Properties predicted by machine learning for possibly hypothetical materials (not simulated directly).

Q: What does ML-r2SCAN+rVV10 give for amorphous H45Si49N6 at 2.091 g/cm³ (remark: a learned potential made the glass)?
A: The energy of formation is 0.1 eV per atom.